Machine-learning estimates for possibly hypothetical materials:

ZnMgS2 in Pna21, S on Zn's site
functional: ML-hybrid DFT (HSE06)
remark: further charges may be stable
(0/+) level relative to the valence band maximum: 0.90 eV

LaCd4O10B3 in P2_1/c, monoclinic
functional: ML-DFT (r2SCAN)
electron effective mass m*: 0.44 m0

monolayer WSi2N4 on Sn(101)
functional: ML-r2SCAN+rVV10
energy per unit area to separate the interface into unrelaxed slabs: 0.29 J m⁻²

PtGe(001)/La2Zr2O7(110) stack
functional: ML-r2SCAN+rVV10 with HSE06 band edges
remark: this method failed a lab check
electron Schottky barrier: 1.93 eV

La6Nd3Zn2Ge9Rh5 in R3m, rhombohedral
functional: ML-DFT (r2SCAN)
shear modulus μ: 37.1 GPa

a-HfO2 with an AlIn metal gate
functional: ML-DFT (r2SCAN)
remark: a learned potential made the glass
work per unit area to separate the interface without relaxation: 1.37 J m⁻²

lanthanum potassium chloride (LaK2Cl8) in I422, tetragonal
functional: ML-hybrid DFT (HSE06)
predicted bandgap energy: 0.38 eV

calcium hydride (CaH2) in Pnma, orthorhombic, (1 0 2)-oriented surface
functional: ML-DFT (r2SCAN)
VBM depth below vacuum: 5.18 eV

rubidium chromium hydride (Rb3CrH6) in Fm-3m, cubic
functional: ML-hybrid DFT (HSE06)
predicted bandgap energy: 4.64 eV

Sn2Si15Se19 in P6_3/m, hexagonal
functional: ML-hybrid DFT (HSE06)
predicted bandgap energy: 1.85 eV

amorphous germanium-selenium-sulfur (34 at.% Ge, 49 at.% Se and 17 at.% S)
functional: ML-r2SCAN+rVV10
remark: a learned potential made the glass
modulus of elasticity in tension: 17.9 GPa

Ag5Cu2Ga in P-3m1
functional: ML-DFT (r2SCAN)
free-carrier plasma frequency: 7.60 eV

AlF3(10-11)/InP(110) interface
functional: ML-r2SCAN+rVV10 with HSE06 band edges
valence band offset (film relative to the substrate): -6.41 eV

silver lanthanum aluminum sulfide (AgLa2AlS5) in Cmc2_1, orthorhombic
functional: ML-hybrid DFT (HSE06)
predicted bandgap energy: 2.10 eV

Ag2P2Se6 in P2_1/m, monoclinic
functional: ML-DFT (r2SCAN)
ion-clamped dielectric constant: 8.3

Pt4Cu3Co3GaZn in P4mm, tetragonal
functional: ML-r2SCAN, quasi-harmonic to first order
α_V/3 at 300 K (r2SCAN): 12.2 ×10⁻⁶ K⁻¹

AlAsSb (Sb fraction 0.75)/InAsSb (Sb fraction 0.25) heterostructure grown on GaSb(001)
functional: ML-HSE06 + SOC
remark: this method failed a lab check
valence band offset (first layer relative to the second layer): -0.17 eV

gallium indium nitride (GaIn3N4) in P-43m, cubic, (1 0 0)-oriented surface
functional: an ML model of the study of adsorption in HSE06+D4 (starting from r2SCAN's structures)
energy of adsorption of CO from the D4-corrected HSE06 hybrid functional: -1.60 eV

tantalum in titanium at 550 K
functional: ML-DFT (r2SCAN)
GB segregation free energy: -0.21 eV

Ti6Zn5Au in P4/mmm
functional: ML-DFT (r2SCAN)
bulk modulus B_0: 122 GPa

thallium copper nickel fluoride (Tl2CuNiF6) in P4/mmm, tetragonal
functional: ML-r2SCAN+U
formation energy per atom: -2.01 eV/atom

MnGa(001) on top of Ge(111)
functional: ML-r2SCAN+rVV10
remark: this method failed a lab check
work of separation W_sep: 2.66 J m⁻²

K2PbCl6 in R-3
functional: ML-r2SCAN+rVV10
electron effective mass m*: 1.03 m0

amorphous B-Ge-Nb-O (cation ratio B:Ge:Nb = 67:20:13)
functional: ML-r2SCAN with HSE06's shift
remark: a learned potential made the glass; this method failed a lab check
predicted band gap energy by the Tauc method: 5.01 eV